According to ML-r²SCAN, Sn4OF6 [P212121] has a high-frequency dielectric constant of 3.43.

According to ML-r2SCAN+rVV10 with HSE06 band edges, Ni(111) on top of Nb$_{2}$O$_{5}$(111) has a Schottky barrier height for electrons of 0.59 eV.

According to ML-HSE06, an oxygen-site vacancy in HfCr$_{3}$O$_{6}$ [R-3] (remark: further charges may be stable) has a (0/1-) charge transition level above the VBM of 2.73 eV.

According to ML-r²SCAN, Ca$_{2}$C$_{2}$Te [R-3m] has an estimated band gap of 1.31 eV.

At the ML-r²SCAN level, the (10-14) surface of MnRh5 [R-3c] shows a work function of 4.74 eV.

According to ML-r2SCAN+rVV10 with HSE06 band edges, Au(111) on top of MgGa$_{2}$O$_{4}$(001) has a Schottky barrier height for electrons of 2.26 eV.

According to ML-r²SCAN, the (110) surface of LiCu2Ge [Fm-3m] has a surface formation energy of 0.96 J/m2.

According to ML-r2SCAN+rVV10, C$_{24}$H$_{24}$FeN$_{6}$O$_{2}$Se$_{2}$ [R-3] (remark: without LO-TO splitting) has a highest optical phonon frequency at Γ of 3389 cm-1.

At the ML-r2SCAN+rVV10 with HSE06 band edges level, a nitrogen-for-tellurium substitution in chalcopyrite CuAlTe$_{2}$ (remark: further charges may be stable) shows a (0/1-) charge transition level above the VBM of 0.05 eV.

According to ML-r²SCAN, BaLaSbO$_{5}$ [R-3c] (300 K) has a phonon thermal conductivity of the isotopically pure crystal of 2.30 W/mK.

According to ML-r2SCAN with HSE06 band edges, Ti2Ga on ZnO(0001) (remark: this method failed a lab check) has a Schottky barrier height for electrons of -0.71 eV.

According to ML-r²SCAN, ordered Mg$_{0.5}$Cd$_{0.5}$Se [Cm] has a high-frequency dielectric constant of 5.15.